Machine-learning estimates, not calculations

| crystal | space group | system | theory | binding energy ((Cᵢ-Kᵢ)⁰ formed from Cᵢ⁰ + Kᵢ⁺ + e⁻, isolated defects minus complex) [eV] |
|---|---|---|---|---|
| rutile SnO₂ | P4₂/mnm, no. 136 | carbon–potassium defect pair (Cᵢ–Kᵢ) | estimated hybrid DFT (HSE06) | 0.53 |